Surrogate-model predictions

With ML-HSE06, we obtain for an oxygen interstitial beside iron on the hafnium site in baddeleyite-type HfO2 a charge-conserving binding energy for Fe_Hf(0) + O_i(0) → Fe_Hf–O_i(0) of 0.71 eV.
With estimated HSE06, we obtain for Sr on the Ga site beside Ge substituting for Ga in zinc-blende GaAs a binding energy of the 0 complex of 0.36 eV.
Calculations on the Bi_Si substitutional defect and a single Pd atom replacing Si side by side in diamond cubic Si in Fd-3m with ML-predicted HSE06 yield a binding energy (positive if they attract) (Bi_Si(+1) + Pd_Si(0) → Bi_Si–Pd_Si(+1)) of 0.22 eV.
With ML-estimated HSE06, we obtain for nitrogen replacing an oxygen atom paired with rhenium replacing a zinc atom in InGaZnO4 in P2/m (an ordered alloy) a complex binding energy for total charge +8 of -3.02 eV.